| Compound | Space group | Functional | Result |
|---|---|---|---|
| CaIrGe<sub>2</sub> | Immm | ML-r2SCAN | elastic constant (C13) 75 GPa |
| Tl<sub>5</sub>CoPb<sub>3</sub>Cl<sub>13</sub> | Pm | ML-r2SCAN+U+rVV10 shifted to the HSE06 gap | predicted onset above band gap 0.28 eV |